Estimates for ideal, clean interfaces

At the estimated r2SCAN+rVV10 level, half-Heusler NbFeSb (110) on top of tetragonal BaCu2O2 (001) shows a work of separation of 1.92 J/m². According to estimated r2SCAN+rVV10, cubic RuAl (100) on top of orthorhombic CoB (110) has a work of separation of 5.66 J/m². According to estimated r2SCAN+rVV10, fcc Cu (100) on top of trigonal Ge2As2Te5 (0001) (remark: this method failed a lab check: work of separation) has a work of separation of 1.3 J/m². According to estimated r2SCAN+rVV10, monoclinic AlNbO4 (20-1) on top of cubic LiBr (100) has a work of separation of 0.57 J/m². At the estimated r2SCAN+rVV10 level, tetragonal FePd (101) on top of orthorhombic YSi (010) shows a work of separation of 2.59 J/m². At the estimated r2SCAN+rVV10 level, β′-TaRu (110) on top of cubic ZrN (100) shows a work of separation of 3.49 J/m². At the estimated r2SCAN+rVV10 level, hexagonal Pt2Si3 (0001) on top of triclinic HfZrO4 (101) [baddeleyite (-101)] (remark: this method failed a lab check: work of separation) shows a work of separation of 1.67 J/m². At the estimated r2SCAN+rVV10 level, Fm-3m CaSe(100) on F-43m VFeSb(100) shows a work of separation of 1.39 J/m². According to estimated r2SCAN+rVV10, cubic HoTe (100) on top of hexagonal BaNiO3 (11-20) (remark: this method failed a lab check: work of separation) has a work of separation of 2.34 J/m². According to estimated r2SCAN+rVV10, fcc Al (100) on top of orthorhombic TiGe2 (111) has a work of separation of 1.73 J/m². At the estimated r2SCAN+rVV10 level, bcc W (100) on top of hexagonal MoC (10-10) shows a work of separation of 5.95 J/m². At the estimated r2SCAN+rVV10 level, P21/c Ca3WO6(001) on F-43m BeTe(100) shows a work of separation of 2.1 J/m². At the estimated r2SCAN+rVV10 level, I4/mmm TiAl3(001) on Fm-3m Co2FeAl(100) shows a work of separation of 5.55 J/m². At the estimated r2SCAN+rVV10 level, cubic ScPt3 (111) on top of fcc Ag (100) shows a work of separation of 2.75 J/m². At the estimated r2SCAN+rVV10 level, trigonal La2O2Se (0001) on top of zircon-type CaCrO4 (100) shows a work of separation of 0.89 J/m². According to estimated r2SCAN+rVV10, Fddd TiGe2(111) on P-3m1 Sm2O2Se(01-11) (remark: this method failed a lab check: work of separation) has a work of separation of 0.64 J/m². At the estimated r2SCAN+rVV10 level, tetragonal Ta5Si3 (101) on top of cubic ScPd3 (111) shows a work of separation of 3.8 J/m². According to estimated r2SCAN+rVV10, the Os (0001)/MoB2 (10−14) (rhombohedral MoB2 type) interface (remark: this method has passed no lab check, and failed one on pairs that react) has a work of separation of 4.42 J/m². According to estimated r2SCAN+rVV10, TiSi2-type RuAl2 (001) on top of orthorhombic Ca2Si (001) has a work of separation of 1.81 J/m². At the estimated r2SCAN+rVV10 level, hexagonal Zr (10-11) on top of stannite Cu2CdSnTe4 (103) (remark: this method failed a lab check: work of separation) shows a work of separation of 2.64 J/m². According to estimated r2SCAN+rVV10, hexagonal Ti2GaC (0001) on top of cubic MnSe (100) (remark: this method failed a lab check: work of separation) has a work of separation of 2.72 J/m². At the estimated r2SCAN+rVV10 level, tetragonal FePt (101) on top of monoclinic Ba2Bi2O5 (100) (remark: this method failed a lab check: work of separation) shows a work of separation of 1.43 J/m². According to estimated r2SCAN+rVV10, the CuAu (101)/YVO4 (110) (zircon type) interface (remark: this method failed a lab check: a work of adhesion's change between two substrates) has a work of separation of 0.61 J/m². According to estimated r2SCAN+rVV10, cubic TiC (100) on top of rhombohedral Zr3O (11-23) has a work of separation of 3.74 J/m².